# Output of a DFT surrogate

melt-quenched amorphous La0.76W0.24O1.11N0.5; ML-r2SCAN+rVV10 (remark: a learned potential made the glass); formation energy per atom: -2.79 eV/atom
melt-quenched amorphous Al2O3-SiO2-Ga2O3-Ta2O5 (molar ratio 31.5:46.2:16.2:6.2); ML-r2SCAN+rVV10 (remark: a learned potential made the glass); formation energy per atom: -2.84 eV/atom
melt-quenched amorphous SnO2-ZnO-SiO2 (molar ratio 62:31:7); ML-r2SCAN+rVV10 (remark: a learned potential made the glass); formation energy per atom: -1.80 eV/atom
melt-quenched amorphous B15Si85 (mass density 2.528 g cm⁻³); ML-r2SCAN+rVV10 (remark: a learned potential made the glass); formation energy per atom: 0.31 eV/atom
melt-quenched amorphous Se49Si46Ge5; ML-r2SCAN+rVV10 (remark: a learned potential made the glass); formation energy per atom: -0.23 eV/atom
melt-quenched amorphous C67H6N5Si22 (mass density 2.221 g cm⁻³); ML-r2SCAN+rVV10 (remark: a learned potential made the glass); formation energy per atom: 0.37 eV/atom
melt-quenched amorphous B5H20N7Si68 (mass density 2.081 g cm⁻³); ML-r2SCAN+rVV10 (remark: a learned potential made the glass); formation energy per atom: 0.10 eV/atom
melt-quenched amorphous Te46Ga23Se22Ge9; ML-r2SCAN+rVV10 (remark: a learned potential made the glass); formation energy per atom: -0.24 eV/atom